Estimated by a model fitted to DFT

Crystal & System & Functional & Result \\
\hline
CuAu-type InGaAs2 & nearest-neighbor pair of a Sn atom occupying an In site and Mo in place of one In atom, an ordered alloy & ML-estimated HSE06 & binding energy (positive if they attract) (Mo_In(0) + Sn_In(+1) → Mo_In–Sn_In(+1)) -0.03 eV \\
θ-Al2O3 & complex of substitutional Ta on the Al site and N occupying one O site at nearest-neighbour separation & ML-HSE06 & complex binding energy for total charge +1 2.09 eV \\
Hf0.5Zr0.5O2 in hafnia's polar orthorhombic form, with Hf and Zr in alternate (001) planes & C_O-Na_Zr complex & ML-predicted HSE06 & binding energy (positive if they attract) (between neutral defects) 7.47 eV \\
monoclinic HfO2 & Ti_Hf-W_Hf complex & ML-predicted HSE06 & reaction energy gain for Ti_Hf(-2) + W_Hf(-1) → Ti_Hf–W_Hf(-3) -0.37 eV \\